According to ML-r²SCAN+rVV10, a tetragonal ordered CaTe0.5Se0.5(100) slab in P-4m2 (from the bulk band edges) has an ionisation energy of 5.47 eV.
According to ML-HSE06, the (010) surface of CrO3 in Cmcm (from the bulk band edges) has an ionisation energy of 9.41 eV.
According to ML-HSE06, an orthorhombic Y2Ti3O9(012) slab in Pmc21 (from the bulk band edges) has an ionisation energy of 7.60 eV.
According to ML-r2SCAN, an orthorhombic K3LiP2O7(001) slab in C2221 (from the bulk band edges) has an ionisation energy of 5.53 eV.
At the ML-r²SCAN+rVV10 level, a rhombohedral TiMnO3(11-20) slab in R-3 (from the bulk band edges) shows an ionisation energy of 5.78 eV.
At the ML-HSE06 level, a monoclinic ordered Ba0.2Sr0.8Te(11-2) slab in C2/m (from the bulk band edges) shows an ionisation energy of 4.86 eV.
According to ML-HSE06, a triclinic C22H30MgO10(001) slab in P-1 (from the bulk band edges) has an ionisation energy of 5.78 eV.
According to ML-HSE06, a triclinic CuMnO2(1-10) slab in P-1 (from the bulk band edges) has an ionisation energy of 5.59 eV.
At the ML-HSE06 level, the (0001) surface of BaAl3NiTeO11 in P312 (from the bulk band edges) shows an ionisation energy of 4.56 eV.
According to ML-HSE06, a (010) slab of monoclinic AgMoO2(PO4) in P21/c (from the bulk band edges) has an ionisation energy of 7.95 eV.
According to ML-HSE06, a triclinic RbCrP2O7(010) slab in P-1 (from the bulk band edges) has an ionisation energy of 6.92 eV.
According to ML-HSE06, a trigonal KLaFe(CO)6(10-10) slab in P-31c (from the bulk band edges) has an ionisation energy of 5.74 eV.
At the ML-HSE06 level, a tetragonal ordered Mg0.9375Zn0.0625S(001) slab in P-42m (from the bulk band edges) shows an ionisation energy of 7.06 eV.
According to ML-r2SCAN, an orthorhombic ordered Zr0.5Ti0.5O2(001) slab in Cmmm (from the bulk band edges) has an ionisation energy of 6.80 eV.
According to ML-r2SCAN, a monoclinic NaEuP2O7(140) slab in P21/c (from the bulk band edges) has an ionisation energy of 6.99 eV.
According to ML-r2SCAN, an orthorhombic Sc2SiO4Se(010) slab in Pbcm (from the bulk band edges) has an ionisation energy of 5.85 eV.
According to ML-r²SCAN+rVV10, a trigonal SrCd2As2(10-12) slab in P-3m1 (from the bulk band edges) has an ionisation energy of 4.07 eV.
At the ML-r²SCAN+rVV10 level, the (11-1) surface of TeSe2 in C2/m (from the bulk band edges) shows an ionisation energy of 5.14 eV.
At the ML-r²SCAN+rVV10 level, the (112) surface of Hg3CdS4 in I-42m (from the bulk band edges) shows an ionisation energy of 5.84 eV.
According to ML-r²SCAN+rVV10, a rhombohedral Ga2Se2S(0001) slab in R-3m (from the bulk band edges) has an ionisation energy of 6.17 eV.
At the ML-HSE06 level, a monoclinic SrY3HfN5(001) slab in P2/m (from the bulk band edges) shows an ionisation energy of 1.91 eV.
According to ML-HSE06, a (11-20) slab of rhombohedral KNO3 (potassium nitrate) in R3c (from the bulk band edges) has an ionisation energy of 7.67 eV.
According to ML-r²SCAN+U, a triclinic CdCrF6(10-3) slab in P-1 (from the bulk band edges) has an ionisation energy of 8.63 eV.
According to ML-HSE06, a (121) slab of orthorhombic TiO(TeO3) in Pnma (from the bulk band edges) has an ionisation energy of 7.80 eV.
According to ML-HSE06, a monoclinic CuN2(010) slab in P21/c (from the bulk band edges) has an ionisation energy of 5.35 eV.
At the ML-HSE06 level, the (100) surface of Rb3AlSb2 in P21/c (from the bulk band edges) shows an ionisation energy of 2.65 eV.
According to ML-HSE06, an orthorhombic Cs2KInBi2(100) slab in Ibam (from the bulk band edges) has an ionisation energy of 2.60 eV.
At the ML-HSE06 level, an orthorhombic Ca2ZnZrS5(110) slab in Cmc21 (from the bulk band edges) shows an ionisation energy of 6.47 eV.
According to ML-r2SCAN, a tetragonal ordered In0.5Al0.5Sb(110) slab in I-42d (from the bulk band edges) has an ionisation energy of 4.89 eV.
According to ML-HSE06, a tetragonal ordered Ba0.5Sr0.5S(001) slab in P42/n (from the bulk band edges) has an ionisation energy of 5.03 eV.
According to ML-HSE06, an orthorhombic CaHfTeO6(110) slab in Pna21 (from the bulk band edges) has an ionisation energy of 7.94 eV.
At the ML-HSE06 level, an orthorhombic Er2B2O5Cl2(210) slab in Pbam (from the bulk band edges) (remark: 4f levels left out) shows an ionisation energy of 8.43 eV.